MnAs3P6O24 (C2/c) by ML-r2SCAN+U => bulk modulus 55 GPa
La3IrNi2In2Al (Amm2) by ML-r2SCAN => bulk modulus 81 GPa
Ca3Ga2Sn2 (Immm) by ML-r2SCAN => bulk modulus 45 GPa
CaBi2GeO6 (R3) by ML-r2SCAN => bulk modulus 84 GPa